1. Cs2BaSbF9(001) surface [P-1], from the bulk band edges: ML-r2SCAN ionisation energy 7.23 eV